Machine-learning estimates, not calculations

compound, method, remark, work of separation per unit area [J m⁻²]
B2 TiRe(110) grown on orthorhombic IrSi(101), ML-predicted r2SCAN+rVV10, -, 5.7
cubic AuZn(110) grown on cubic AlP(110), ML-predicted r2SCAN+rVV10, this method failed a lab check: work of separation, 1.5
trigonal BiPO₄(101̄0) grown on orthorhombic KAs(001), ML-predicted r2SCAN+rVV10, -, 1.2
orthorhombic BaPd(010) grown on hexagonal TiB₂(101̄1), ML-predicted r2SCAN+rVV10, -, 1.3
tetragonal ZrSiS(001) grown on orthorhombic Co₂Si(101), ML-predicted r2SCAN+rVV10, -, 2
hexagonal BaAg₅(101̄0) grown on B2 TiRe(100), ML-predicted r2SCAN+rVV10, -, 2.8
loellingite FeAs₂(101) grown on orthorhombic PdSe₂(001), ML-predicted r2SCAN+rVV10, -, 1.5
bcc Ta(111) grown on α-Pa(110), ML-predicted r2SCAN+rVV10, -, 4.2
B2 PrMg(100) grown on trigonal Sm₂O₂S(0001), ML-predicted r2SCAN+rVV10, this method failed a lab check: work of separation, 1.9
tetragonal SrGa₄(112) grown on rock-salt GdSb(100), ML-predicted r2SCAN+rVV10, -, 1.3
Pnnm PtGe2(010) on P21/m Ir4Si5(001), ML-predicted r2SCAN+rVV10, -, 2.8
hexagonal Sm(0001) grown on cubic MgAu(100), ML-predicted r2SCAN+rVV10, -, 2.8
bcc Ta(111) grown on cubic InSb(111)A, ML-predicted r2SCAN+rVV10, this method failed a lab check: work of separation, 2.8
c-BN(110) grown on cubic Dy₂O₃(110), ML-predicted r2SCAN+rVV10, -, 1.9
trigonal Li₂CeP₂(0001) grown on orthorhombic Si₂N₂O(100), ML-predicted r2SCAN+rVV10, -, 1.8
tetragonal Y₂BiO₂(001) grown on tetragonal CaHI(001), ML-predicted r2SCAN+rVV10, this method failed a lab check: work of separation, 0.7
fluorite-type PtIn₂(111) grown on cubic HfC(100), ML-predicted r2SCAN+rVV10, -, 1.4
cubic HfRu(110) grown on cubic Ti₂C(110), ML-predicted r2SCAN+rVV10, -, 3.7
perovskite Ti₃AlC(100) grown on AlB2-type YbSi₂(112̄0), ML-predicted r2SCAN+rVV10, -, 2.8
rhombohedral LaCuO₃(011̄2) grown on hexagonal HfB₂(112̄0), ML-predicted r2SCAN+rVV10, -, 4.5
Pm-3m TbZn(100) on P6/mmm HfB2(11-20), ML-predicted r2SCAN+rVV10, -, 3.6
cubic KCl(100) grown on hexagonal BaAgP(101̄0), ML-predicted r2SCAN+rVV10, -, 0.4
hexagonal Ho(101̄0) grown on orthorhombic PtSi(011), ML-predicted r2SCAN+rVV10, -, 3.9
cubic LaZn(111) grown on fcc Pd(100), ML-predicted r2SCAN+rVV10, -, 3.9
R-3m Bi(0001) on P-3m1 PtTe2(0001), ML-predicted r2SCAN+rVV10, -, 0.4
Cmcm CrB(010) on P-3m1 Ce2N2Se(01-11), ML-predicted r2SCAN+rVV10, this method failed a lab check: work of separation, 2.4
orthorhombic V₂B₃(010) grown on trigonal Sb₂Te(0001), ML-predicted r2SCAN+rVV10, -, 2.2
CsCl-type PrCd(110) grown on cubic SrCl₂(110), ML-predicted r2SCAN+rVV10, this method failed a lab check: work of separation, 0.6
cubic MgSe₂(110) grown on antifluorite Mg₂Si(110), ML-predicted r2SCAN+rVV10, -, 1.5
Fm-3m SnF3(111) on 4H SiC(0001)B, ML-predicted r2SCAN+rVV10, -, 1.8
hexagonal PtSb(101̄0) grown on orthorhombic SrBi₂Ta₂O₉(100), ML-predicted r2SCAN+rVV10, this method failed a lab check: work of separation, 0.4
hexagonal Pd₂Si(112̄1) grown on perovskite YScO₃(110), ML-predicted r2SCAN+rVV10, this method failed a lab check: work of separation, 1.4